Rough figures, taken from calculations and perturbed at random.

The migration barrier (in all three dimensions) obtained with approximate r2SCAN for Zr-vacancy-assisted migration of Zr-site Ta in zirconium mononitride (ZrN) (Fm-3m, rock-salt) is about 4.1 eV.
With exchange and correlation described by approximate HSE06, the binding energy (positive if they attract) (Al_Ge(-1) + Si_Ge(0) → Al_Ge–Si_Ge(-1)) for the Al-Si pair (Al_Ge–Si_Ge) in quartz-type germania is about 0.04 eV.
Within approximate HSE06, the migration barrier (along [1 0 0]) for N migration by the interstitial mechanism in HfZrO4 (Pc, ordered ferroelectric, charge -3) comes to about 1.47 eV.
For reference, the approximate r2SCAN (Ansatz, on a learned potential's structure, coarse mesh) segregation energy per defect for the Σ5(210) grain boundary of Cu doped interstitially with S at site 1 is -1.4 eV.
Approximate r2SCAN with HSE06 band edges | AlSb (001) contacted by TaMoN (remark: this method failed its lab check) | hole barrier | about 0.65 eV
When the Li-vacancy pair (Li_Mg–Vac_Mg) in magnesia (MgO) is treated with approximate r2SCAN, the lowest energy found relative to the nearest pair (charge -3, 4.21 Å apart) is -0.28 eV.
The segregation energy from the bulk for Ga substituting for Si in plane 2 (site 3, 4 Si neighbors) at the a-Ni0.50Si0.50/Si interface, sample 4, according to approximate HSE06 + spin-orbit coupling, is -0.3 eV.
Entry for an AgAuF4 (101) [I4/mcm]/Se (10-10) [P3121] heterostructure: approximate r2SCAN+rVV10 with HSE06 band edges valence offset (film less substrate) = about -1.84 eV.
With the approximate r2SCAN (Ansatz, unrelaxed) functional, the segregation energy from the bulk for P-doped a-Ti0.50(Si,Ge)0.50/Si0.5Ge0.5 contact sample 15 (dopant on Si site 1, plane 1, coordination: 3 Ge + 1 Si) works out to about -1.00 eV.
Question: For Al substituting for Ge or Si at the Si0.5Ge0.5/Si(111) heterointerface (1.95×10¹⁴ per cm²) (remark: the alloy is an ordered stand-in), what is the energy relative to the main interface site (in place of Si, in the interior of Si) in approximate HSE06? Answer: 0.32 eV.
The value we adopt for the approximate r2SCAN energy relative to the main interface site (in place of Ge, in the interior of Ge) of substitutional Sb on the Ge site at the GaAs/Ge(001) interface (1.55×10¹⁴ per cm²) is 0.1 eV.
Approximate r2SCAN+rVV10 with HSE06 band edges electron barrier from the lower sheet into the upper for 1L-HfSe2/1L-PbI2: about -0.69 eV.
Next is the N-vacancy pair (N_O–Vac_O) in argutite (germania), where approximate r2SCAN puts the lowest energy found relative to the nearest pair (charge +1, 4.41 Å apart) at about 0.99 eV.
Here the migration barrier (within the (0 0 1) plane) for N migration by the interstitial mechanism in WS2 (P63/mmc, bulk 2H, charge 0, unpaired electrons: 1) is given by approximate HSE06 as 2.53 eV.
The predicted energy relative to the main interface site (in place of Si, in the interior of Si) for the Si/Si0.75Ge0.25(001) heterostructure with Se replacing an interfacial Ge or Si atom (1.66×10¹⁴ per cm²) (remark: the alloy is an ordered stand-in), using approximate HSE06, is 0.10 eV.
The segregation energy (from the interior of InP) for S incorporated on As or P sites at the In0.5Ga0.5As/InP(001) heterojunction interface (1.43×10¹⁴ per cm²), according to approximate r2SCAN, is about 0.0 eV.
For reference, the approximate r2SCAN top of the highest hop in which the guest moves for Co-vacancy-assisted migration of Co-site Al in cobalt disilicide (CoSi2) (Fm-3m, fluorite-type) is about 2.48 eV.
